Calculated results with some random noise added

- monoclinic HfO2, Ca-on-Hf substitution next to La at a site normally held by Hf: approximate HSE06 (remark: the host may rearrange around Ca_Hf–La_Hf(-1); the host may rearrange around Ca_Hf(0)) fixed-charge binding energy for Ca_Hf(0) + La_Hf(-1) → Ca_Hf–La_Hf(-1) 0.94 eV
- silicon, Te on Si's site next to Zn on Si's site: approximate HSE06 binding energy (positive if they attract) (between neutral defects) 2.85 eV
- monoclinic ZrO2, C_O-Sr_Zr pair: approximate HSE06 (remark: C_O–Sr_Zr(+4) is lower with its parts further apart; the host may rearrange around C_O–Sr_Zr(+4); C_O–Sr_Zr(+4) may not be converged; C_O(+6) may not be converged) association energy for C_O(+6) + Sr_Zr(-2) → C_O–Sr_Zr(+4) 3.06 eV
- bixbyite In2O3 (Ia-3), nearest-neighbour pair of C at a site normally held by O and a single O vacancy: approximate HSE06 binding energy (positive if they attract) (C_O(+2) + v_O(+1) + 3 e⁻ → C_O–v_O(0)) 1.76 eV
- β-Ga2O3 (C2/m), Al on the Ga sublattice paired with one S atom in place of a host O atom at nearest-neighbour distance: approximate HSE06 binding energy at E_F = the conduction band's bottom -0.32 eV
- zinc-blende GaP, S on P's site next to a vacancy of P: approximate HSE06 (remark: the host may rearrange around S_P–v_P(0); S_P–v_P can rearrange into a lower defect; v_P can rearrange into a lower defect) energy released by the reaction S_P(+1) + v_P(-1) → S_P–v_P(0) 0.48 eV
- 4H-SiC (P63mc), C_Si-F_i complex: approximate HSE06 (remark: C_Si–F_i can rearrange into a lower defect) binding energy when E_F lies at the conduction band's bottom -0.24 eV
- MgO (Fm-3m), Ga in place of one Mg atom beside Al on the Mg site: approximate HSE06 binding energy (positive if they attract) (Fermi level at the valence band's top) -0.3 eV